Surrogate-model predictions

oP₁₀-CrB₄(100) grown on orthorhombic perovskite SrNbO₃(010) / ML-predicted r2SCAN+rVV10 / interfacial work of separation: 3.9 J m-2
tetragonal Ir₃Si(101) grown on orthorhombic Pd₃S(001) / ML-predicted r2SCAN+rVV10 / interfacial work of separation: 2.9 J m-2
fluorite-type DyH₂(111) grown on orthorhombic BaAg₂(112) / ML-predicted r2SCAN+rVV10 / interfacial work of separation: 1.1 J m-2
hcp Er(101̄0) grown on orthorhombic Al₄CO₄(010) / ML-predicted r2SCAN+rVV10 (remark: this method failed a lab check: work of separation) / interfacial work of separation: 2.1 J m-2